Sc₂GaAl (P4/mmm, No. 123) by ML-r²SCAN -> estimated band gap 0.00 eV
Hf₅BIn₃ (R3m, No. 160) by ML-r²SCAN -> estimated band gap 0.00 eV
MnCr15IrRhO33 (R3m) by ML-r²SCAN -> estimated band gap 0.00 eV
La₂YAgTe₂C₇ (Pn-3, No. 201) by ML-r2SCAN+rVV10 -> estimated band gap 1.27 eV
Na3Sc3TiTeS10 (R-3m) by ML-r²SCAN -> estimated band gap 0.98 eV
LiCo2O4 (P2/m) by ML-r²SCAN -> estimated band gap 0.20 eV
MgHfZn₂ (P4/mmm, No. 123) by ML-r²SCAN -> estimated band gap 0.00 eV
CsTaO₃ (R3m, No. 160) by ML-r²SCAN -> estimated band gap 3.35 eV
Be₂SeS (R3m, No. 160) by ML-r2SCAN+D4 -> estimated band gap 3.13 eV
Cd₄TeSeS₂ (I-4, No. 82) by ML-r2SCAN+rVV10 -> estimated band gap 1.16 eV
LaYAg₄ (Cmmm, No. 65) by ML-r²SCAN -> estimated band gap 0.00 eV
InOF (P2₁3, No. 198) by ML-r²SCAN -> estimated band gap 2.06 eV
Cs₂ZnHfS₄ (Fddd, No. 70) by ML-r²SCAN -> estimated band gap 3.61 eV
Sc₄AsSe₃ (Pm-3m, No. 221) by ML-r²SCAN -> estimated band gap 0.00 eV
Ba₂NaZn₄Pd₂Pt₂ (Pmm2, No. 25) by ML-r²SCAN -> estimated band gap 0.00 eV
SnFeCrO₄ (P1, No. 1) by ML-r2SCAN+rVV10 -> estimated band gap 0.29 eV
Zr₂Zn₃Ga₂Bi (R3m, No. 160) by ML-r²SCAN -> estimated band gap 0.00 eV
NaSr₄Li₂AgGeP₄ (C2/c, No. 15) by ML-r²SCAN -> estimated band gap 0.61 eV
Tl₅AsSe (P2₁/m, No. 11) by ML-r2SCAN+rVV10 -> estimated band gap 0.00 eV
Ca7Sb3O2 (I4/mmm) by ML-r2SCAN+rVV10 -> estimated band gap 0.00 eV
Y₃Sc₃Te₄ (I4₁/a, No. 88) by ML-r²SCAN -> estimated band gap 0.00 eV
Ca₃Zn(CO₃)₄ (P2₁, No. 4) by ML-r²SCAN -> estimated band gap 5.15 eV
Y₉Al₁₂Cr₄Ga₃Si₈ (Imm2, No. 44) by ML-r²SCAN -> estimated band gap 0.00 eV
Ta3GaCo9As3O24 (P-1) by ML-r2SCAN+U -> estimated band gap 2.55 eV